# Values estimated by a neural network for possibly hypothetical materials (not calculations)

compound; symmetry; functional; C33 [GPa]
Al₉Cu₂Sr; R3m, No. 160; ML-r²SCAN; 139